Estimated by a model fitted to DFT

β-Si3N4 (space group P63/m), interstitial O in the first coordination shell of P at a site normally held by N | ML-predicted HSE06 | binding energy (positive if they attract) (P_N(+2) + O_i(0) → P_N–O_i(+2)): 3.06 eV
β-Ga2O3 (space group C2/m), W on Ga's site next to interstitial Li | ML-HSE06 (remark: shallow levels aren't counted) | +3/+2 charge-state transition energy above the VBM: 2.05 eV
YF3 (space group Pnma), Co in interstitial configuration carrying total charge +2, orthorhombic | ML-r2SCAN | rate-limiting migration barrier: 1.75 eV
fluorite CaF2, mobile interstitial Cu carrying total charge 0 | ML-estimated HSE06 | long-range migration barrier: 1.08 eV